Wherever a method is named below, the value is a machine-learned estimate of what it would give, not a calculation or measurement. Some random noise has been added.

Within surrogate r2SCAN+rVV10, the relaxed adhesion energy (work per area to split the interface, minimized over which surface keeps the impurity) for Ni(001) bonded to O-ended delafossite-type PtCoO2(0001) with Ti at a coverage of 1/2 ML in between (remark: this method has passed no lab check, and failed one on pairs that react) comes to 3.95 J/m2.
Turning to the Ag(001)/C40-type TaSi2(0001) interface after the addition of 8.1 B atoms per square nanometre (remark: this method has passed no lab check, and failed one on pairs that react), the surrogate r2SCAN+rVV10 work of adhesion (energy per area to part the interface into relaxed surfaces, leaving the impurity where the energy is lower) amounts to 1.7 J/m².
According to surrogate r2SCAN+rVV10, the impurity-modified work of separation for SnO2(101) (rutile structure) covered first with an amount of H equivalent to 0.75 ML and then with Ag(001) (remark: this method failed a lab check: a work of adhesion's change between two substrates) equals 0.65 J/m².
With surrogate r2SCAN+rVV10, the work of adhesion (energy per area to part the interface into relaxed surfaces, leaving the impurity where the energy is lower) for the Mg(0001)/calcium hexaboride-type LaB6(111) interface with Zr at 1.08 monolayer coverage (remark: this method has passed no lab check, and failed one on pairs that react) is 2.1 J/m².
Within the surrogate r2SCAN+rVV10 approximation, the relaxed separation energy per unit area for the TiN(001)/La-ended X1 oxyorthosilicate-type La2SiO5(010) boundary decorated with F at 0.19 monolayer coverage (remark: this method failed a lab check: a work of adhesion's change between two substrates) takes the value 1.6 J/m2.
The predicted work of adhesion (energy per area to part the interface into relaxed surfaces, leaving the impurity where the energy is lower) for Au(111) in contact with TaSi2(11-21) (C40 structure) across an interface containing 1.4e15 atoms/cm² of F (remark: this method has passed no lab check, and failed one on pairs that react), using surrogate r2SCAN+rVV10, is 0.4 J/m2.
Density functional theory with surrogate r2SCAN puts the interfacial work of separation for Pt(111) on pseudobrookite-type Ta3N5(110) with Al at a coverage of 0.81 ML where the two meet (remark: not checked against measurements) at 1.6 J/m².
At the surrogate r2SCAN+rVV10 level, the relaxed work of separation (cost per unit area of detaching the film, with the impurity on the more favourable face) for the Ni(001)-on-TiO2-ended BaTiO3(001) (cubic perovskite structure) interface carrying B impurities at 1.3e15 cm⁻² (remark: this method failed a lab check: a work of adhesion's change between two substrates) is 2.6 J/m².
For the relaxed work of separation (cost per unit area of detaching the film, with the impurity on the more favourable face) for Sb(0001) deposited over 8.3 B atoms per square nanometre on La2O3(0001) (A-type sesquioxide structure) (remark: not checked against measurements), the surrogate r2SCAN value is 0.4 J/m².
For the relaxed work of separation for the interface between Bi(0001) and polar orthorhombic hafnia-type HfO2(110) containing 4.8e14 C atoms per square centimetre (remark: this method failed a lab check: a work of adhesion's change between two substrates), the surrogate r2SCAN+rVV10 value is about 0.3 J/m2.
Applied to the Sn(100)-on-Mo-ended Mo2B(001) (CuAl2 structure) interface carrying 0.85 ML of C (remark: this method has passed no lab check, and failed one on pairs that react), surrogate r2SCAN+rVV10 gives the work of adhesion (energy per area to part the interface into relaxed surfaces, leaving the impurity where the energy is lower) as 1.0 J/m2.
Turning to the Ca(111)/Sc2O3(110) (bixbyite structure) boundary decorated with H at a coverage of 0.91 ML (remark: this method failed a lab check: a work of adhesion's change between two substrates), the surrogate r2SCAN+rVV10 work of separation (relaxed separated slabs minus the joined interface, per unit area, with the impurity on its preferred side) amounts to 1.5 J/m2.
What does surrogate r2SCAN+rVV10 give for the work of separation after relaxation of the Bi(0001)/bixbyite-type Sc2O3(110) stack with C at 0.50 monolayer coverage between the layers (remark: this method failed a lab check: a work of adhesion's change between two substrates)? about 0.5 J/m².
Surrogate r2SCAN+rVV10 puts the work of adhesion (energy per area to part the interface into relaxed surfaces, leaving the impurity where the energy is lower) for a layer of TiAl(101) on a substrate of CaZrO3(001) (orthorhombic perovskite structure) with 4.3e14 F atoms per square centimetre sandwiched between them (remark: this method failed a lab check: a work of adhesion's change between two substrates) at about 1.4 J/m2.
